Within ML-r2SCAN+rVV10 shifted to the HSE06 gap, MgAt2 (P-3m1) is found to have a zero-frequency electronic birefringence Δn(0) of 0.0217.

triclinic C14H13Cl2TiO3 (P-1, triclinic) was studied in ML-r2SCAN+rVV10 shifted to the HSE06 gap, where its zero-frequency electronic birefringence Δn(0) equals 0.194.

orthorhombic Al14Se25S8 (Cmcm, orthorhombic) was studied in ML-r2SCAN+rVV10 shifted to the HSE06 gap, where its zero-frequency electronic birefringence Δn(0) equals 0.262.

Within ML-r2SCAN+rVV10 shifted to the HSE06 gap, tetragonal Sr2Ca2As2S (I4/mmm, tetragonal) is found to have a zero-frequency electronic birefringence Δn(0) of 0.120.

Mg7Sb3O24 (P1) was studied in ML-r2SCAN+U shifted to the HSE06 gap, where its zero-frequency electronic birefringence Δn(0) equals 0.107.

triclinic NaPbTaS4 (P-1, triclinic) was studied in ML-r2SCAN+rVV10 shifted to the HSE06 gap, where its zero-frequency electronic birefringence Δn(0) equals 0.242.

RbCaIBr2 (P4mm) was studied in ML-r2SCAN+rVV10 shifted to the HSE06 gap, where its zero-frequency electronic birefringence Δn(0) equals 0.0195.

monoclinic C9H7WO2 (P2_1, monoclinic) was studied in ML-r2SCAN+rVV10 shifted to the HSE06 gap, where its zero-frequency electronic birefringence Δn(0) equals 0.160.